Approximate values: calculated results with some random noise added.

As for the Sc3Si5/InP(100) interface (remark: this method failed a lab check: a barrier's change between two contacts on one III–V crystal; this method failed a lab check: a barrier's change between two nitrides or other such compounds on Si or Ge), the hole barrier with approximate r2SCAN with HSE06 band edges comes out at 1.38 eV.
The approximate r2SCAN+rVV10 with HSE06 band edges functional places the hole barrier for Pd(110) on top of AlAs(110) (remark: this method failed a lab check: a barrier's change between two metals on one substrate) at about 0.81 eV.
This section concerns ZrOs on diamond(001) (remark: this method failed its lab check), whose hole barrier in approximate r2SCAN with HSE06 band edges is 0.11 eV.
The hole barrier for Im-3m Ta(110) on Fm-3m CaF2(111) (remark: this method failed a lab check: a barrier's change between two metals on one substrate), according to approximate r2SCAN+rVV10 with HSE06 band edges, is 6.89 eV.
When the Ni2Si/CdZnTe2(110) interface (remark: this method failed a lab check: a barrier's change between two contacts on one III–V crystal; this method failed a lab check: a barrier's change between two nitrides or other such compounds on Si or Ge) is treated with approximate r2SCAN with HSE06 band edges, the hole barrier is about 0.8 eV.
Approximate r2SCAN with HSE06 band edges puts the hole barrier for the amorphous Al2O3–crystalline Ru3Mo interface, interfacial oxygen 2 nm⁻² (remark: a learned potential made the glass; doubtful) at 4.52 eV.
